Surrogate-model predictions

Within estimated r²SCAN+rVV10, a film of NiSi(111) on RuAl(110) is found to have a W$_{sep}$ of 4.4 J m-2.

Within estimated r²SCAN+rVV10, a film of V$_{2}$AlC(0001) on PtGe(001) is found to have a W$_{sep}$ of 3.79 J m-2.